Within ML-HSE06 on a learned potential's paths, interstitial platinum (Pt_i) diffusion in tetragonal Ga2PtCoO6 in I4_1/acd (ion charge: 1, path: the easiest) is found to have a diffusion energy barrier of 0.96 eV. Interstitial barium (Ba_i) diffusion in monoclinic V4Ba3O13 in C2/c (ion charge: 2, path: the easiest) was studied in ML-HSE06 on a learned potential's paths, where its diffusion energy barrier equals 0.65 eV. Interstitial copper (Cu_i) diffusion in orthorhombic HfCuRbSeS2 in Cmcm (ion charge: 1, path: the easiest) was studied in ML-HSE06 on a learned potential's paths, where its diffusion energy barrier equals 0.39 eV. Migration of the barium vacancy in rhombohedral IrBa4O6 in R-3c (path: the easiest) was studied in ML-r2SCAN on a learned potential's paths, where its diffusion energy barrier equals 1.30 eV. O migration by the vacancy mechanism in ZnH4As2O8 in I-42d (charge: 1, path: the easiest) was studied in ML-HSE06 on a learned potential's paths, where its diffusion energy barrier equals 0.75 eV. Migration of the antimony vacancy in MgAgAs-type PtErSb (ion charge: 1, path: the easiest) was studied in ML-HSE06 on a learned potential's paths, where its diffusion energy barrier equals 2.16 eV. Within ML-r2SCAN on a learned potential's paths, migration of the boron vacancy in hexagonal TaNaB4 in P6/mmm (path: the easiest) is found to have a diffusion energy barrier of 2.14 eV. Within ML-HSE06 on a learned potential's paths, interstitial fluorine (F_i) diffusion in hexagonal Cd5P3O12F in P6_3/m (ion charge: -1, path: the easiest) is found to have a diffusion energy barrier of 0.29 eV. Within ML-HSE06 on a learned potential's paths, migration of the chromium vacancy in monoclinic chromium metaphosphate (CrP3O9) in C2/c (ion charge: 1, path: the easiest) is found to have a diffusion energy barrier of 3.02 eV. Migration of the cadmium vacancy in orthorhombic Cd3SeS2 in Cmc2_1 (ion charge: 1, path: the easiest) was studied in ML-r2SCAN on a learned potential's paths, where its diffusion energy barrier equals 0.78 eV. Within ML-r2SCAN on a learned potential's paths, interstitial hafnium (Hf_i) diffusion in cubic HfSr2GeO6 in Fm-3m (ion charge: 3, path: the easiest) is found to have a diffusion energy barrier of 1.90 eV. Within ML-r2SCAN+rVV10 on a learned potential's paths, migration of the selenium vacancy in trigonal palladium diselenide (PdSe2) in P-3m1 (path: the easiest) is found to have a diffusion energy barrier of 1.12 eV.